Answer: the room-temperature ML-estimated band gap of PbS0.996Rh0.004 is 0.33 eV.
Furthermore, As2SeTe2 exhibits an ML-estimated forbidden gap of 0.63 electronvolts.
entry: CsAg4Se3 | ML-estimated bandgap | 0.8 electron volts
Example 2.3. AuNa1.94Li0.06NbSe4 has an ML-estimated band gap of 2.39 electron-volts.
K2.8Rb0.2Ga6ClO10 | ML-estimated bandgap | 4.79 electronvolts
The accepted ML-estimated fundamental gap of LiZn3Sn2O6 is 2.73 eV.
Room-temperature ML-estimated band gap of Bi3Ca3Ho: 0.29 eV
Chapter 3 focuses on K2MoN6Na, with an ML-estimated band gap E_g of 3.13 eV.
For the model, ClO9Pr2V2 gets an ML-estimated band gap of 2.99 electron-volts.
- GaN0.95O0.05: ML-estimated band gap ~ 3.21 eV
Short answer: ML-estimated band-gap energy of Ti0.97Si0.03Se2 is 0.06 eV.
One useful number: orthorhombic CdS4SnSr (#40) has an ML-estimated band gap E_g of 3.0 eV.